These calculated values have been blurred a little, so none is exact

The N-Y pair (N<sub>O</sub>–Y<sub>La</sub>) in A-La<sub>2</sub>O<sub>3</sub> was studied in approximate HSE06 (remark: a level of Y_La(-1) may be missing), where its binding energy (positive if they attract) (Fermi level at the conduction band's bottom) equals 0.21 eV.
The F-Ta pair (F<sub>O</sub>–Ta<sub>Hf</sub>) in HfZrO<sub>4</sub> (hafnium zirconium oxide) (No. 7) (ordered alloy phase) was studied in approximate HSE06 (remark: F_O–Ta_Hf(-6) may not be converged; some electrons of F_O–Ta_Hf(-6) may be the host's own; Ta_Hf(-5) may not be converged), where its binding energy (positive if they attract) (F_O(-1) + Ta_Hf(-5) → F_O–Ta_Hf(-6)) equals 0.33 eV.
Within approximate HSE06, the Mg-Si pair (Mg<sub>Hf</sub>–Si<sub>Hf</sub>) in monoclinic HfO<sub>2</sub> (remark: the host may rearrange around Mg_Hf–Si_Hf(0)) is found to have a binding energy (positive if they attract) (between neutral defects) of 1.6 eV.
N on O's site next to Zn on In's site in bixbyite In2O3 (Ia-3) was studied in approximate HSE06, where its binding energy (positive if they attract) (between neutral defects) equals 1.7 eV.
A vacancy of O next to a vacancy of O in HfSiO4 (I41/amd) was studied in approximate HSE06, where its binding energy (positive if they attract) (v_O(-2) + v_O(0) → v_O–v_O(-2)) equals 0.26 eV.
The C-Cl pair (C<sub>Si</sub>–Cl<sub>C</sub>) in 4H-CSi (No. 186) was studied in approximate HSE06 (remark: C_Si–Cl_C can rearrange into a lower defect), where its binding energy (positive if they attract) (C_Si(0) + Cl_C(+1) → C_Si–Cl_C(+1)) equals 2.57 eV.
The Cl-vacancy pair (Cl<sub>Se</sub>–v<sub>Zn</sub>) in cubic SeZn was studied in approximate HSE06 (remark: the host may rearrange around Cl_Se–v_Zn(+1); the host may rearrange around v_Zn(+1)), where its binding energy (positive if they attract) (Fermi level at the valence band's top) equals 0.75 eV.
Zn on Ga's site next to interstitial F in wurtzite GaN (P63mc) was studied in approximate HSE06 (remark: Zn_Ga–F_i(+1) can rearrange into a lower defect; Zn_Ga–F_i can rearrange into a lower defect; F_i can rearrange into a lower defect), where its binding energy (positive if they attract) (Fermi level at the valence band's top) equals 0.33 eV.